Machine-learning estimates, not calculations

At the surrogate r²SCAN+rVV10 level, I41/amd YSi2(101) on P63/mmc Re(0001) shows a work of separation (WoS) of 3.83 J/m^2.
At the surrogate r²SCAN+rVV10 level, Ca(111) on top of Ta-terminated Ta2N(10−11) (ε-Fe2N structure) (remark: this method has passed no lab check, and failed one on pairs that react) shows an interfacial cleavage energy of 2.52 J/m^2.
At the surrogate r²SCAN+rVV10 level, CuPd(110) on top of CaTiO3(001) (orthorhombic perovskite structure) (remark: this method failed a lab check: a work of adhesion's change between two substrates) shows an interfacial cleavage energy of 1.17 J/m^2.
According to surrogate r²SCAN+rVV10, an I-4 BAsO4(100)/I-4 BPO4(100) junction has a work of separation (WoS) of 1.56 J/m^2.
According to surrogate r²SCAN+rVV10, a Fm-3m ScSb(100)/R-3c NaNO3(10-14) junction (remark: this method failed a lab check: work of separation) has a work of separation (WoS) of 0.44 J/m^2.
At the surrogate r²SCAN+rVV10 level, a P2_1/c MoO2(010)/Fm-3m Ag(100) junction shows a work of separation (WoS) of 0.87 J/m^2.
At the surrogate r²SCAN+rVV10 level, a F-43m VFeSb(110)/R-3m KYS2(10-14) junction shows a work of separation (WoS) of 0.89 J/m^2.
According to surrogate r²SCAN+rVV10, a P4/mmm BaNb7O9(001)/Pnma Nb2C(201) junction has a work of separation (WoS) of 2.71 J/m^2.